Predictions of a model fitted to DFT for materials that may not exist:

an ML model of the study of adsorption in HSE06+D4 (starting from r2SCAN's structures) predicts that a Pt4MgSc3(001) slab in P4/mmm has an adsorption energy of CO by HSE06+D4 of -1.42 eV. ML-RPBE predicts that the (201) surface of AlZn3CuHgTe6 in Cm has an adsorption energy of CO by RPBE of -0.45 eV. an ML model of the study of adsorption in HSE06+D4 (starting from r2SCAN's structures) gives a CuInSe(102) slab in Cmcm an adsorption energy of COOH by HSE06+D4 of -0.27 eV. ML-RPBE gives the (110) facet of lutetium orthovanadate (LuVO4) in I41/amd an adsorption energy of H by RPBE of 0.04 eV. an ML model of the study of adsorption in HSE06+D4 (starting from r2SCAN's structures) predicts that the (02-27) surface of Ba2In3Ag9Au2 in R3 has an adsorption energy of O by HSE06+D4 of 0.06 eV. an ML model of the study of adsorption in HSE06 (starting from r2SCAN's structures) gives the (010) surface of BiTl2AsS6 in Cm an adsorption energy of H by HSE06 of 0.20 eV. ML-r²SCAN gives a FeHoC(001) slab in P42/mmc an adsorption energy of NO by r2SCAN of -2.76 eV. ML-r²SCAN gives the (110) surface of Ho2Te4O11 in C2/c an adsorption energy of O by r2SCAN of 2.84 eV.